Calculated results with some random noise added

| Formula | Space group | System | Theory | Result |
|---|---|---|---|---|
| SiC | - | Co on interstitial sites in charge state +1, 3C, unpaired electrons: 2 | approximate HSE06 | rate-limiting migration barrier (in all three dimensions) 2.18 eV |
| diamond cubic Si | Fd-3m | substitutional Sn on the Si site directly beside Pt substituting for Si | approximate HSE06 | transition level for +2/+1 relative to the VBM -0.14 eV |
| cubic Y2O3 | - | Al on Y's site next to Zr on Y's site | approximate HSE06 | E(+1/0) − E_VBM 5.48 eV |
| rutile SnO2 | - | nearest-neighbor pair of Ga substituting for Sn and F at an O site | approximate HSE06 | defect-pair binding energy for F_O(+1) + Ga_Sn(-1) → F_O–Ga_Sn(0) 0.72 eV |